- C20Cl6Ba8N6O6 [P-1]: ML-HSE06 estimated band gap 3.98 eV
- potassium dihydrogen phosphate [Fdd2]: ML-HSE06 estimated band gap 7.40 eV
- KTa0.25Nb0.75O3/CaHfO3 on SrTiO3(001): an ML model of a dielectric-dependent hybrid with spin–orbit coupling (remark: this method failed a lab check) hole barrier from the first layer into the second 0.21 eV
- a-Al2O3 with a crystalline AgPt metal gate, with 4.5 interfacial O atoms per nm²: ML-r2SCAN (remark: a learned potential made the glass) unrelaxed work of separation 1.98 J/m²